Estimates for ideal, clean interfaces

ML-predicted r²SCAN+rVV10 gives La(0001) (P63/mmc) grown on CoSi2(110) (Fm-3m) a work of separation of 3.34 J m-2. ML-predicted r²SCAN+rVV10 gives RbCl(100) (Fm-3m) grown on MgTa2O6(100) (P42/mnm) a work of separation of 0.48 J m-2. ML-predicted r²SCAN+rVV10 predicts that SiSe2(100) (Ibam) grown on CdSe(100) (F-43m) has a work of separation of 0.21 J m-2. ML-predicted r²SCAN+rVV10 predicts that TaAs2(20-1) (C2/m) grown on Li(110) (Im-3m) has a work of separation of 2.17 J m-2. ML-predicted r²SCAN+rVV10 predicts that ZrTe2(0001) (P-3m1) grown on Ni3Si(100) (Pm-3m) has a work of separation of 1.83 J m-2. ML-predicted r²SCAN+rVV10 predicts that the Be(0001)–Sn-terminated Zr2SnC(0001) interface (remark: this method has passed no lab check, and failed one on pairs that react) has a work of separation of 1.8 J m-2. ML-predicted r²SCAN+rVV10 predicts that MnSb(10-11) (P63/mmc) grown on Pb3O4(100) (Pbam) (remark: this method failed a lab check: work of separation) has a work of separation of 1.63 J m-2. ML-predicted r²SCAN+rVV10 predicts that the Nb(110)–MgGa2O4(001) interface (remark: this method failed a lab check: a work of adhesion's change between two substrates) has a work of separation of 1.61 J m-2. ML-predicted r²SCAN+rVV10 predicts that FeCo(110) (Pm-3m) grown on W(111) (Im-3m) has a work of separation of 4.81 J m-2. ML-predicted r²SCAN+rVV10 predicts that HfTe5(010) (Cmcm) grown on Th3N4(0001) (R-3m) (remark: this method failed a lab check: work of separation) has a work of separation of 0.47 J m-2. ML-predicted r²SCAN+rVV10 gives CoSi2(111) (Fm-3m) grown on V3Si(100) (Pm-3n) a work of separation of 4.04 J m-2. ML-predicted r²SCAN+rVV10 gives ZrC(100) (Fm-3m) grown on BN(110) (F-43m) (remark: this method failed a lab check: work of separation) a work of separation of 0.8 J m-2.